{"compound": "InSb/InxAl1−xSb (x = 0.8125) heterojunction, strained to In0.5Ga0.5Sb (001)", "method": "ML-HSE06 + spin-orbit coupling", "remark": "this method failed a lab check", "VBM of InSb relative to In0.8125Al0.1875Sb [eV]": 0.13}
{"compound": "RhTe on Ga2AsSb(001)", "method": "ML-r2SCAN meta-GGA", "interface energy per unit area [J/m²]": 0.30}
{"compound": "O2 Pt1(100) slab", "space_group": "C2/c", "method": "ML-r²SCAN+rVV10", "surface formation energy [J/m²]": 1.43}
{"compound": "Ca1 Ni1 O4 Pd1", "space_group": "Imma", "method": "ML-r²SCAN+U+rVV10", "formation enthalpy [eV/atom]": -1.52}
{"compound": "LaAlO3/YAlO3 heterojunction, strained to LaScO3 (001)", "method": "an ML model of a dielectric-dependent hybrid + spin-orbit coupling", "remark": "this method failed a lab check", "CBM of YAlO3 relative to LaAlO3 [eV]": 1.26}
{"compound": "Ta3MnRh2", "space_group": "P4/mmm", "method": "ML-r2SCAN meta-GGA", "bulk modulus [GPa]": 240}
{"compound": "Ag2 As1 O6 V1", "space_group": "P-1", "system": "point defect Gd_Ag, in the growth limit that most favours this defect", "method": "ML-r²SCAN with HSE06 band edges", "remark": "further charges may be stable", "defect formation energy with E_F halfway between the VBM and CBM [eV]": 1.19}
{"compound": "melt-quenched amorphous Co0.69Ta0.16B0.15", "method": "ML-r2SCAN meta-GGA", "remark": "a learned potential made the glass", "formation energy E_f [eV/atom]": 0.00}
{"compound": "tetragonal Fe2B(001) deposited on palmierite-type Ba3V2O8(0001)", "method": "ML-r²SCAN+rVV10 with HSE06 band edges", "remark": "this method failed a lab check", "E_c − E_F at the interface [eV]": 1.36}
{"compound": "Ba5 Ge2 O9", "space_group": "P321", "system": "point defect V_Ba, in the growth limit that most favours this defect", "method": "ML-r²SCAN with HSE06 band edges", "remark": "further charges may be stable", "defect formation energy with E_F halfway between the VBM and CBM [eV]": 0.35}
{"compound": "bilayer PtS3", "method": "ML-r²SCAN+rVV10", "remark": "this method failed a lab check", "work of separation W_sep [J/m²]": 0.327}
{"compound": "Cu2 F8 Pt1", "space_group": "C2/m", "method": "ML-r2SCAN meta-GGA", "remark": "without LO-TO splitting", "highest optical phonon frequency at Γ [cm⁻¹]": 622}
{"compound": "H13 Mn3 O17 P7", "space_group": "P1", "system": "neutral point defect V_H, at the H-rich extreme", "method": "ML-r2SCAN meta-GGA", "E_form [eV]": 1.20}
{"compound": "Ga1 O12 Sb1 Ti2 Zr2", "space_group": "P1", "system": "vacancy-mediated Ti self-diffusion, ion charge: -1, path: the easiest", "method": "ML-r²SCAN on a learned potential's paths", "migration energy [eV]": 2.57}
{"compound": "Cr2 N3 Ti12 Zr5", "space_group": "P4/mmm", "method": "ML-r2SCAN meta-GGA", "ħω_p (r²SCAN) [eV]": 2.13}
{"compound": "Ag1 Ge4 Pt2(20-1) slab", "space_group": "C2/m", "method": "ML-r2SCAN meta-GGA", "surface formation energy [J/m²]": 0.82}
{"compound": "Al6 Ca1 La1", "space_group": "P21212", "method": "ML-r2SCAN meta-GGA", "bulk modulus [GPa]": 62}
{"compound": "cubic LaSb(100) deposited on orthorhombic SiSe2(010)", "method": "ML-r²SCAN+rVV10", "remark": "this method failed a lab check", "W_sep [J/m²]": 0.29}
{"compound": "N1 Pt1(112) slab", "space_group": "I41/amd", "method": "ML-r2SCAN meta-GGA", "oxygen adsorption energy calculated with the r²SCAN functional [eV]": 1.09}
{"compound": "α-Cr", "system": "dilute Mn dopant", "method": "ML-r2SCAN meta-GGA", "ΔH_sol (elemental solute reference) [eV]": 0.26}
{"compound": "Ga2 Ge1 S29 Sc14 Ti7", "space_group": "P-1", "method": "ML-r²SCAN+rVV10, averaged at 300 K", "direction-averaged hole mass [m₀]": 4.4}
{"compound": "MoSc on amorphous HfO2 with 7 O/nm² between them", "method": "ML-r2SCAN meta-GGA", "remark": "a learned potential made the glass", "work of separation W_sep without relaxation [J/m²]": 3.57}
{"compound": "Al2 C3 Hg1 V6 Zn1", "space_group": "P3m1", "method": "ML-r2SCAN meta-GGA", "shear elastic modulus [GPa]": 105}
{"compound": "As in Cu at 500 K", "method": "ML-r2SCAN meta-GGA", "grain boundary segregation free energy [eV]": -0.62}